Estimates for ideal, clean interfaces

Formula & Theory & Remark & Work of separation [J/m²] \\
\hline
K (110) on Sr$_2$TiO$_4$ (001) (K2NiF4 type) & ML-estimated r2SCAN+rVV10 & this method failed a lab check: a work of adhesion's change between two substrates & 0.3 \\
Al (111) on Si-terminated CoSi (111) (FeSi type) & ML-estimated r2SCAN+rVV10 & this method has passed no lab check, and failed one on pairs that react & 3.1 \\
Pb (001) on B-terminated TaB$_2$ (0001) (aluminium diboride type) & ML-estimated r2SCAN+rVV10 & this method has passed no lab check, and failed one on pairs that react & 1.3 \\
HgCdTe$_2$ (100) [zincblende (110)]/Er$_2$O$_2$Se (01$\bar{1}$1) interface & ML-estimated r2SCAN+rVV10 & - & 0.3 \\
TbHg (100)/Cu$_2$SnTe$_3$ (101) interface & ML-estimated r2SCAN+rVV10 & - & 2 \\
P-6m2 ZrTe(10-10) on P4/nmm BiOBr(001) & ML-estimated r2SCAN+rVV10 & this method failed a lab check: work of separation & 0.3 \\
Be(0001) on B-ended Ta2B(001) (CuAl2 structure) & ML-estimated r2SCAN+rVV10 & this method has passed no lab check, and failed one on pairs that react & 3.9 \\
Ti$_3$AlC$_2$ (0001)/Zn$_2$SnO$_4$ (101) [spinel (111)] interface & ML-estimated r2SCAN+rVV10 & this method failed a lab check: work of separation & 3.2 \\
WB (001)/Bi$_2$OS$_2$ (001) interface & ML-estimated r2SCAN+rVV10 & this method failed a lab check: work of separation & 1 \\
Mo (110)/ScTe (10$\bar{1}$0) interface & ML-estimated r2SCAN+rVV10 & - & 1.5 \\
Pmmn RuB2(001) on P-3m1 AgScSe2(10-12) & ML-estimated r2SCAN+rVV10 & this method failed a lab check: work of separation & 2.1 \\
ZnIn$_2$Se$_4$ (100)/LiF (100) interface & ML-estimated r2SCAN+rVV10 & - & 0.1 \\
Ge$_2$Sb$_2$Te$_5$ (0001)/cubic ZrO$_2$ (111) interface & ML-estimated r2SCAN+rVV10 & - & 0.3 \\
TlBiS$_2$ (10$\bar{1}$4)/cubic SrZrO$_3$ (110) interface & ML-estimated r2SCAN+rVV10 & - & 0.9 \\
CaO (100)/AgGaSe$_2$ (103) interface & ML-estimated r2SCAN+rVV10 & - & 0.5 \\
Cmcm Hf3AlN(001) on C2/m Ni3Sn4(001) & ML-estimated r2SCAN+rVV10 & - & 2.8 \\
I-43d Bi4Ge3O12(110) on I23 Bi12SiO20(110) & ML-estimated r2SCAN+rVV10 & - & 1.1 \\
YNi$_2$ (111)/Ba$_3$V$_2$O$_8$ (0001) interface & ML-estimated r2SCAN+rVV10 & this method failed a lab check: work of separation & 1.4 \\
NiB (110)/Ba$_2$Nb$_5$O$_9$ (001) interface & ML-estimated r2SCAN+rVV10 & - & 1.7 \\
Im-3m Ta(111) on I4/mcm TlSe(100) & ML-estimated r2SCAN+rVV10 & this method failed a lab check: work of separation & 2.8 \\
Li (110)/La$_2$BiO$_2$ (103) interface & ML-estimated r2SCAN+rVV10 & - & 1.1 \\
Ti$_3$AlC$_2$ (0001)/YB$_{12}$ (100) interface & ML-estimated r2SCAN+rVV10 & - & 4.9 \\
BaTe$_3$ (100)/Mg$_2$Ge (111) interface & ML-estimated r2SCAN+rVV10 & - & 1 \\
Cu$_3$Ge (001)/MgAg (111) interface & ML-estimated r2SCAN+rVV10 & - & 2.2 \\